a-WSiTe (atomic ratio W:Si:Te = 62:12:26) by ML-DFT-r2SCAN (remark: a learned potential made the glass) → gravimetric density 12.96 g cm⁻³
amorphous Hf63Y22Al15 oxynitride with 13% N by ML-r2SCAN+rVV10 (remark: a learned potential made the glass) → gravimetric density 7.89 g cm⁻³
FeAlSc metallic glass (atomic ratio Fe:Al:Sc = 70:23:7) by ML-DFT-r2SCAN (remark: a learned potential made the glass) → gravimetric density 6.06 g cm⁻³
amorphous Al50Sr35Si15 oxide by ML-r2SCAN+rVV10 (remark: a learned potential made the glass) → gravimetric density 3.46 g cm⁻³
a-Zr–Ta–Si–O (20.5 at.% Zr, 7.4 at.% Ta, 4.2 at.% Si and 67.9 at.% O) by ML-r2SCAN+rVV10 (remark: a learned potential made the glass) → gravimetric density 5.74 g cm⁻³
a-SiS (atomic ratio Si:S = 28:72) by ML-r2SCAN+rVV10 (remark: a learned potential made the glass) → gravimetric density 2.05 g cm⁻³
amorphous Mo76Hf24 oxide by ML-r2SCAN+rVV10 (remark: a learned potential made the glass) → gravimetric density 5.39 g cm⁻³
a-AgPTe (atomic ratio Ag:P:Te = 61:16:23) by ML-r2SCAN+rVV10 (remark: a learned potential made the glass) → gravimetric density 7.56 g cm⁻³
CoZnLa metallic glass (atomic ratio Co:Zn:La = 80:14:6) by ML-DFT-r2SCAN (remark: a learned potential made the glass) → gravimetric density 8.37 g cm⁻³
a-Al–Hf–Si–La–O–N (19.2 at.% Al, 10 at.% Hf, 6.5 at.% Si, 2.7 at.% La, 53.7 at.% O and 8 at.% N) by ML-r2SCAN+rVV10 (remark: a learned potential made the glass) → gravimetric density 5.24 g cm⁻³
a-Si–Ba–O–N (34.9 at.% Si, 7.2 at.% Ba, 19.7 at.% O and 38.2 at.% N) by ML-r2SCAN+rVV10 (remark: a learned potential made the glass) → gravimetric density 3.44 g cm⁻³
a-AgGeTe (atomic ratio Ag:Ge:Te = 30:48:22) by ML-r2SCAN+rVV10 (remark: a learned potential made the glass) → gravimetric density 6.66 g cm⁻³
amorphous Si77Ni15P8 oxide by ML-r2SCAN+rVV10 (remark: a learned potential made the glass) → gravimetric density 2.46 g cm⁻³
WCuTa metallic glass (atomic ratio W:Cu:Ta = 55:35:10) by ML-DFT-r2SCAN (remark: a learned potential made the glass) → gravimetric density 15.79 g cm⁻³
a-AsSbTe (atomic ratio As:Sb:Te = 7:22:71) by ML-r2SCAN+rVV10 (remark: a learned potential made the glass) → gravimetric density 5.82 g cm⁻³
a-Hf–Si–Nb–La–O (15.5 at.% Hf, 8.9 at.% Si, 5.3 at.% Nb, 3.3 at.% La and 67 at.% O) by ML-r2SCAN+rVV10 (remark: a learned potential made the glass) → gravimetric density 6.26 g cm⁻³